ML-DFT (r2SCAN) gives the (210) surface of InCu6Ni3Rh2 (Pm-3m) a surface energy of 1.87 J/m².
ML-DFT (r2SCAN) predicts that NbCr₂Pd₈ (C2/m) has a plasma frequency of 2.19 eV.